Estimated by a model fitted to DFT

| formula | space group | system | method | migration barrier [eV] |
|---|---|---|---|---|
| silicon carbide | P63mc | vacancy-mediated niobium diffusion on the carbon sublattice, 4H, charge state 0 | ML-predicted HSE06 | 5.26 |
| HfO2 | P21/c | Cr migration by the interstitial mechanism, monoclinic, charge +2 | ML-predicted HSE06 | 3 |